Surrogate-model predictions

P42/mnm IrO2(100)/P63mc ZnO(0001)B; ML-predicted r²SCAN+rVV10 (remark: this method failed a lab check: work of separation); work of separation: 2.43 J m-2
I4/mcm Mo2B(001)/P63/mmc Tm(10-10); ML-predicted r²SCAN+rVV10; work of separation: 3.78 J m-2
Im-3m Ra(110)/R-3m CuCrO2(11-20); ML-predicted r²SCAN+rVV10 (remark: this method failed a lab check: work of separation); work of separation: 1.85 J m-2
Fm-3m ZrB12(100)/P-62m TaN(10-10); ML-predicted r²SCAN+rVV10; work of separation: 4.17 J m-2
F-43m YNiSb(110)/Fm-3m Xe(100); ML-predicted r²SCAN+rVV10; work of separation: 0.25 J m-2
Fm-3m Al(111)/Pm-3m LuPd(110); ML-predicted r²SCAN+rVV10; work of separation: 2.33 J m-2
R-3 Pd20Te7(11-20)/P-62m TaN(10-10); ML-predicted r²SCAN+rVV10; work of separation: 3.2 J m-2
Pm-3n Nb3Pt(100)/Fm-3m LiI(100); ML-predicted r²SCAN+rVV10 (remark: this method failed a lab check: work of separation); work of separation: 0.89 J m-2